formula, symmetry, case, functional, remark, result
ZrRu(110) on SiO2(100) [P41212], -, -, ML-r2SCAN+rVV10 with HSE06 band edges, this method failed a lab check, hole injection barrier 4.8 eV
CaAl2O4, P21/c, "Li dopant on a Ca site (Li_{Ca}), Δμ at the growth limit of lowest defect ΔH_f", ML-r2SCAN with HSE06 band edges, further charges may be stable, formation energy at the VBM for charge state -1 4.2 eV
Ca6Al7O16Cl, I-42d, -, ML-r²SCAN, -, electron effective mass in the ab plane 0.5 mₑ
CaB2C2, I4/mcm, -, ML-r²SCAN, -, index of refraction (n) 3.5
K2TlPt6Se9, R-3m, -, ML-r²SCAN, -, stiffness coefficient c11 86 GPa
Ni3InGa2, P6/mmm, -, ML-r²SCAN, -, interband part of Im ε(ω) at a photon energy of 1.5 eV 21
Sr2ZnGa3Ge4, P-4m2, -, ML-r²SCAN, -, stiffness coefficient c12 58 GPa
Sr2Mg3Al5Au2, P-4m2, -, ML-r²SCAN, -, T_D 289 K
BaAs10, Cmc21, "C dopant on an As site (C_{As}), Δμ at the growth limit of lowest defect ΔH_f", ML-r2SCAN with HSE06 band edges, further charges may be stable, formation energy at the VBM for charge state -1 3.2 eV
Al2SbAs, I-42d, -, ML-r2SCAN+rVV10 shifted to the HSE06 gap, -, refractive index at 589 nm for light polarized along c 3.4
Ta11ReSn24, C2/m, -, ML-r²SCAN, -, density 11 g/cm3
La12ZrO20, C2, -, ML-HSE, -, birefringence 0.01
Rb6MgSe4, P63mc, -, ML-r2SCAN+rVV10 and r2SCAN, -, hydrostatic charge coefficient d_h (absolute value) 7.9 pC/N
Na2AcBr5, Pnma, -, ML-r2SCAN+rVV10, -, phonon zero-point energy E_ZP 19 meV/atom
La2Rh4MoSb3, P-4m2, -, ML-r²SCAN, -, reflectivity (633 nm) 49 %
CrCoIr2, Cmcm, -, ML-r²SCAN, -, mean interband ε″ (800–2500 nm) 48